Estimates for ideal, clean interfaces

Crystal  Theory  Remark  W_sep [J m⁻²]
ZrMo₂(111)/SrSn(001) interface  surrogate r2SCAN+rVV10  -  2.34
Ti₂O(011̄1)/TlBiTe₂(011̄2) interface  surrogate r2SCAN+rVV10  this method failed a lab check: work of separation  1.54
I4/mcm RbN3(001) on Fm-3m BaS(100)  surrogate r2SCAN+rVV10  -  0.44
ZrW₂(110)/NiSi₃P₄(102) interface  surrogate r2SCAN+rVV10  this method failed a lab check: work of separation  4.11
Fm-3m Pb(111) on Fm-3m TiN(100)  surrogate r2SCAN+rVV10  -  0.85
Ir(111)/ZnSiO₃(110) interface  surrogate r2SCAN+rVV10  this method failed a lab check: work of separation  1.42
GaGeTe(0001)/ThCl₄(101) interface  surrogate r2SCAN+rVV10  -  0.16
Ti₅Si₄(100)/Sn(110) interface  surrogate r2SCAN+rVV10  -  2.29
LaOBr(001)/cubic CdSe(110) interface  surrogate r2SCAN+rVV10  -  0.31
MoN(112̄0)/Hf₂Te(100) interface  surrogate r2SCAN+rVV10  -  2.65
I4/mmm Y2BiO2(001) on P-43m Cu3NbS4(100)  surrogate r2SCAN+rVV10  this method failed a lab check: work of separation  1.98
PdP₂O₆(010)/CsPbCl₃(100) interface  surrogate r2SCAN+rVV10  -  0.36
IrO₂(100)/BaPd(010) interface  surrogate r2SCAN+rVV10  -  2.48
Pt₂Te₃(0001)/NiAs(101̄0) interface  surrogate r2SCAN+rVV10  -  0.53
Pm-3m LuMg(110) on Immm Sr2PdO3(001)  surrogate r2SCAN+rVV10  this method failed a lab check: work of separation  1.56
hexagonal MoS₂(0001)/Mg₂PN₃(100) interface  surrogate r2SCAN+rVV10  -  0.46
Ru(0001)/InSb(110) interface  surrogate r2SCAN+rVV10  this method failed a lab check: work of separation  2.11
TiSi₂(001) [Cmcm]/SrF₂(110) interface  surrogate r2SCAN+rVV10  this method failed a lab check: work of separation  0.58
Cu(111)/ZrRu(100) interface  surrogate r2SCAN+rVV10  -  3.51
Cu(110)/SrCO₃(001) interface  surrogate r2SCAN+rVV10  this method failed a lab check: work of separation  0.64
MgB₂(101̄1)/Ag₂F(011̄1) interface  surrogate r2SCAN+rVV10  -  2.16
NdCd(100)/body-centered cubic W(100) interface  surrogate r2SCAN+rVV10  -  3.37
Ni₃Se₂(101̄1)/SnO(001) interface  surrogate r2SCAN+rVV10  this method failed a lab check: work of separation  0.57
LaCd(100)/KAlF₄(001) interface  surrogate r2SCAN+rVV10  this method failed a lab check: work of separation  0.17
Fm-3m Pd(100) on Pm-3m TiRu(100)  surrogate r2SCAN+rVV10  -  5.46
GaAs(100)/CaHBr(001) interface  surrogate r2SCAN+rVV10  -  0.33
Fm-3m YH2(110) on P-62m TaN(10-11)  surrogate r2SCAN+rVV10  -  2.14
Pmmn RuB2(001) on Immm V3B4(001)  surrogate r2SCAN+rVV10  -  5.18
AlF₃(011̄2)/HfS₃(001) interface  surrogate r2SCAN+rVV10  -  0.18
SrS₂(112)/InN(101̄0) interface  surrogate r2SCAN+rVV10  -  1.66
CdF₂(110)/KAuO₂(011) interface  surrogate r2SCAN+rVV10  -  0.82
Pm-3m KTaO3(110) on R-3m CdCN2(11-20)  surrogate r2SCAN+rVV10  -  1